Estimated by a model fitted to DFT

Compound & Theory & Remark & Result \\
\hline
Pnma PdGe(111)/P$\bar{3}$m1 PtTe$_{2}$(0001) stack & ML-predicted r²SCAN+rVV10 & - & work per unit area to separate the interface into two free surfaces 1.1 J/m² \\
P4/mmm NbIr(100)/P4$_{2}$/mnm RuIn$_{3}$(001) stack & ML-predicted r²SCAN+rVV10 & this method failed a lab check: work of separation & work per unit area to separate the interface into two free surfaces 3.4 J/m² \\
Cmcm LaRh(111) on F-43m GaAs(100) & ML-predicted r²SCAN+rVV10 & this method failed a lab check: work of separation & work per unit area to separate the interface into two free surfaces 2.15 J/m² \\
Fd-3m SrPd2(100) on P6/mmm YCu5(10-10) & ML-predicted r²SCAN+rVV10 & - & work per unit area to separate the interface into two free surfaces 2.54 J/m² \\
Cmcm HfTe$_{5}$(010)/P6/mmm YSi$_{2}$(10$\bar{1}$1) stack & ML-predicted r²SCAN+rVV10 & - & work per unit area to separate the interface into two free surfaces 0.45 J/m² \\
P4/mbm Ta3B2(100) on P63/mmc AuSn(10-10) & ML-predicted r²SCAN+rVV10 & - & work per unit area to separate the interface into two free surfaces 2.73 J/m² \\
Fd$\bar{3}$m Ge(100)/P2$_{1}$/m HfSe$_{3}$(001) stack & ML-predicted r²SCAN+rVV10 & - & work per unit area to separate the interface into two free surfaces 0.57 J/m² \\
CoAl(110)/HfN(001) & ML-predicted r²SCAN+rVV10 & this method has passed no lab check, and failed one on pairs that react & reversible work per unit area to separate the interface into two free surfaces 3.13 J/m² \\
Fm$\bar{3}$m Ag(111)/P6$_{3}$/mcm Sc$_{5}$Si$_{3}$(0001) stack & ML-predicted r²SCAN+rVV10 & - & work per unit area to separate the interface into two free surfaces 2.22 J/m² \\
P6$_{3}$/mmc NiAs(10$\bar{1}$0)/P6$_{3}$/mmc K$_{3}$As(0001) stack & ML-predicted r²SCAN+rVV10 & this method failed a lab check: work of separation & work per unit area to separate the interface into two free surfaces 0.84 J/m² \\
Pm$\bar{3}$m ScAl$_{3}$(111)/Pmmn Cu$_{3}$Al(001) stack & ML-predicted r²SCAN+rVV10 & - & work per unit area to separate the interface into two free surfaces 2.81 J/m² \\
P4/nmm BaHI(001)/P2$_{1}$/m HfS$_{3}$(001) stack & ML-predicted r²SCAN+rVV10 & - & work per unit area to separate the interface into two free surfaces 0.19 J/m² \\
P-4m2 InGaSb2(100) [zincblende (110)] on Fddd SrN6(001) & ML-predicted r²SCAN+rVV10 & - & work per unit area to separate the interface into two free surfaces 0.33 J/m² \\
P6$_{3}$/mmc Ru(0001)/P3$_{1}$21 IrGe$_{4}$(0001) stack & ML-predicted r²SCAN+rVV10 & - & work per unit area to separate the interface into two free surfaces 3.51 J/m² \\
I4/mmm WSi$_{2}$(110)/P6$_{3}$/mmc K$_{3}$Bi(0001) stack & ML-predicted r²SCAN+rVV10 & this method failed a lab check: work of separation & work per unit area to separate the interface into two free surfaces 0.85 J/m² \\
W(110)/HfSiO$_{4}$(101) & ML-predicted r²SCAN+rVV10 & this method failed a lab check: a work of adhesion's change between two substrates & reversible work per unit area to separate the interface into two free surfaces 1.67 J/m² \\